Neural-network predictions for real and hypothetical materials.

Q: What does ML-r²SCAN+D3 give for amorphous Ge36As4Te60 (remark: a learned potential made the glass)?
A: The E_form is 0.1 eV per atom.

Q: What does ML-DFT-r2SCAN give for amorphous Si48Ta44Al8 oxynitride with 19% N (remark: a learned potential made the glass)?
A: The E_form is -2.5 eV per atom.

Q: What does ML-r²SCAN+D3 give for a-Tl8Si32Te13Se47 (at.%) (remark: a learned potential made the glass)?
A: The E_form is -0.3 eV per atom.

Task: estimate the ML-r²SCAN+D3 result for a-Al10Ge29Sb30Te31 (at.%) (remark: a learned potential made the glass).
Answer: E_form 0.0 eV per atom

Q: What does ML-DFT-r2SCAN give for a-Ti0.38Si0.34Y0.28O1.353N0.338 (remark: a learned potential made the glass)?
A: The E_form is -2.8 eV per atom.

Q: What does ML-r²SCAN+D3 give for a-Si49Sb15S36 (at.%) (remark: a learned potential made the glass)?
A: The E_form is -0.3 eV per atom.

Task: estimate the ML-r²SCAN+D3 result for a-Ge21Sb12S67 (at.%) (remark: a learned potential made the glass).
Answer: E_form -0.2 eV per atom

Task: estimate the ML-DFT-r2SCAN result for amorphous Al40Se31Ta15Ti14 oxide (remark: a learned potential made the glass).
Answer: E_form -2.6 eV per atom

Q: What does ML-DFT-r2SCAN give for a-Si0.57La0.33Y0.1O1.027N0.506 (remark: a learned potential made the glass)?
A: The E_form is -2.6 eV per atom.

Task: estimate the ML-DFT-r2SCAN result for a-(SiO2)0.592(La2O3)0.218(Y2O3)0.19 (remark: a learned potential made the glass).
Answer: E_form -3.5 eV per atom

Task: estimate the ML-DFT-r2SCAN result for a-(SiO2)0.758(Al2O3)0.161(La2O3)0.081 (remark: a learned potential made the glass).
Answer: E_form -3.1 eV per atom

Q: What does ML-r²SCAN+D3 give for a-Ge17As40Te14Se29 (at.%) (remark: a learned potential made the glass)?
A: The E_form is 0.0 eV per atom.